Calculated results with some random noise added

According to approximate HSE06, the B_Si-F_i complex in 4H-SiC (remark: B_Si–F_i can rearrange into a lower defect; at or just beyond a band edge in HSE06) has a transition level above valence band (+1/0) of 0.31 eV.